Neural-network predictions:

Calculations on P_Ca in Li2CaP2 in I4/mmm (in the growth that favours it most) with ML-r2SCAN+rVV10 with HSE06 band edges (remark: further charges may be stable) yield an E_form (E_F at midgap) of 2.2 eV.
Calculations on Li_Zn in ordered ZnSnAs0.5P1.5 in C2 with ML-r2SCAN with HSE06 band edges (remark: further charges may be stable) yield an acceptor level (0/−) above E_v of 0.0 eV.
Calculations on neutral V_Al in Al4Bi2N4O3 in P-1 (Al-rich) with ML-r2SCAN yield an energy of formation of 9.0 eV.
Calculations on La3Ag3Al2 in Cm with ML-r2SCAN yield a heat of formation of -0.4 eV atom⁻¹.
Calculations on neutral V_Hf in MnHf14Al in Cmmm (Hf-rich) with ML-r2SCAN yield an energy of formation of 1.9 eV.
With ML-r2SCAN+rVV10 with HSE06 band edges, we obtain for cubic HoAs(100) on a cubic HgF2(110) substrate (remark: this method failed a lab check; 4f levels left out) a Schottky barrier height for electrons of -0.2 eV.
With ML-r2SCAN+rVV10, we obtain for Si0.67Al0.33O0.516N0.879 glass (remark: a learned potential made the glass) an E_form of -1.8 eV atom⁻¹.
Calculations on Al and Si on each other's sites in SrGaAlSiO6 in P21/c (charge: 0) with ML-r2SCAN yield a swap energy ΔE_swap for two nearby atoms of 1.2 eV.
With ML-r2SCAN and r2SCAN+rVV10, we obtain for Sn3Ge4B4S14 in P3m1 a static relative permittivity of 14.
With ML-PBEsol, we obtain for LiTi4Te8 in F-43m a bulk modulus B of 36 GPa.
With ML-r2SCAN+rVV10 with HSE06 band edges, we obtain for trigonal SrMg2As2(0001) with a cubic NaCl(100) overlayer a VBO (film − the substrate) of -4.3 eV.
Calculations on Sr4Zr3SnN8 in Pca21 with ML-HSE06 yield a predicted E_gap of 2.4 eV.
Calculations on interstitial N in ZnSb in Pbca (in the growth that favours it most) with ML-r2SCAN with HSE06 band edges (remark: further charges may be stable) yield an E_form (E_F at midgap) of 3.0 eV.
With ML-r2SCAN, we obtain for TiPd2Mg2 in C2/m a plasma energy of 3.6 eV.
With ML-HSE06 with spin–orbit coupling, we obtain for the Ge0.90625Si0.09375/Zn0.75Mg0.25S0.1875Se0.8125 heterojunction on Ge0.9Sn0.1(110) (remark: this method failed a lab check) a CBO (second layer − the first layer) of 0.2 eV.
Calculations on Ni16CuSn3GePTeSe in I4mm with ML-r2SCAN yield a shear modulus G of 62 GPa.